Values estimated by a neural network for materials that may not exist (not first-principles results)

1. La₂P₄Ti₃Zn in P-4m2: ML-r²SCAN Fermi-level density of states g(EF) in the presence of SOC 0.543 per eV per atom
2. AsMg₃Rh₂ in P4/mmm: ML-r²SCAN spectral extent of optical hyperbolicity 0.000 eV
3. AlOs₂Ta in P-3m1: ML-r2SCAN+rVV10 transport spin polarization Pt 13 %
4. CuO₆Se₂Sr in C2/c: ML-r2SCAN and HSE06 total infrared intensity 4951 km/mol
5. ScPdPtSn in F-43m: ML-r²SCAN −ε1/ε2 at 633 nm 0.44
6. As₄Ca₃Mn₃O₂₄V₂ in R3m: ML-r2SCAN+U Debye sound velocity vD 4.45 km s⁻¹
7. CrCuPt₂ in R-3m: ML-r²SCAN vibrational free energy at 1000 K -412 meV/atom
8. Be₃N₂Sb₆Se₃Th₆ in C2/c: ML-r²SCAN strongest IR peak position 482 cm^-1